## lanthanum scandium chromium sulfide La2ScCrS6 (P2_1/c, monoclinic)
ML-r2SCAN with spin–orbit coupling results
conduction spin splitting: 0 meV

## C12H16OSc (P2_1, monoclinic)
ML-r2SCAN with spin–orbit coupling results
conduction spin splitting: 0 meV

## Ba2Sb2O7 (R-3, rhombohedral)
ML-r2SCAN with spin–orbit coupling results
conduction spin splitting: 0 meV

## actinium tin bromide Ac2SnBr2 (P-3m1, trigonal)
ML-r2SCAN with spin–orbit coupling results
conduction spin splitting: 0 meV

## Rb5OBrCl2 (Immm, orthorhombic)
ML-r2SCAN with spin–orbit coupling results
conduction spin splitting: 0 meV

## potassium magnesium arsenide K2Mg5As4 (Cmcm, orthorhombic)
ML-r2SCAN with spin–orbit coupling results
conduction spin splitting: 0 meV

## Cs2BaCr2O8 (R-3m)
ML-r2SCAN with spin–orbit coupling results
conduction spin splitting: 0 meV

## Ca2Bi2O5 (Pnma)
ML-r2SCAN with spin–orbit coupling results
conduction spin splitting: 0 meV

## Mg2GeS4 (I-42m, tetragonal)
ML-r2SCAN with spin–orbit coupling results
conduction spin splitting: 0 meV

## KCeTaO5 (C2/c)
ML-r2SCAN with spin–orbit coupling results
conduction spin splitting: 0 meV

## Sc2Hg2PBr6Cl2 (C2/m, monoclinic)
ML-r2SCAN with spin–orbit coupling results
conduction spin splitting: 0 meV

## Sb18H20Br6N2Si2 (P-1, triclinic)
ML-r2SCAN with spin–orbit coupling results
conduction spin splitting: 0 meV

## C18H20Cl6N2Ge2 (P-1, triclinic)
ML-r2SCAN with spin–orbit coupling results
conduction spin splitting: 0 meV

## Ag3VSe4 (P-43m)
ML-r2SCAN with spin–orbit coupling results
conduction spin splitting: 0 meV

## cesium rubidium chromium oxide CsRbCrO4 (P2_1/m, monoclinic)
ML-r2SCAN with spin–orbit coupling results
conduction spin splitting: 0 meV

## calcium lanthanum silver fluoride CaLaAgF6 (Pm, monoclinic)
ML-r2SCAN with spin–orbit coupling results
conduction spin splitting: 0 meV

## strontium magnesium gallium oxide SrMgGa4O8 (R3m, rhombohedral)
ML-r2SCAN with spin–orbit coupling results
conduction spin splitting: 0 meV

## strontium aluminum telluride SrAl2Te4 (P4/nbm, tetragonal)
ML-r2SCAN with spin–orbit coupling results
conduction spin splitting: 0 meV

## S24H36F3NO2 (P1)
ML-r2SCAN with spin–orbit coupling results
conduction spin splitting: 0 meV

## CsNb3O6(PoO3)2 (Pbcm)
ML-r2SCAN with spin–orbit coupling results
conduction spin splitting: 0 meV

## CaZnSnN2 (Pbca)
ML-r2SCAN with spin–orbit coupling results
conduction spin splitting: 0 meV

## Cs3PdCl5 (P4/mbm)
ML-r2SCAN with spin–orbit coupling results
conduction spin splitting: 0 meV

## Ca3(AsO4)2 (C2/c, monoclinic)
ML-r2SCAN with spin–orbit coupling results
conduction spin splitting: 0 meV

## CaGeSe2 (P4/mmm, tetragonal)
ML-r2SCAN with spin–orbit coupling results
conduction spin splitting: 0 meV